Properties predicted by machine learning for possibly hypothetical materials (not first-principles results):

According to ML-r2SCAN, SrZrZn5P2N2(100) (Cmce, orthorhombic) has a DFT-r2SCAN adsorption energy of atomic nitrogen of 0.34 eV.
According to ML-r2SCAN, an ErAu contact on β-Ga2O3 (010) has an interface energy of -2.71 J/m^2.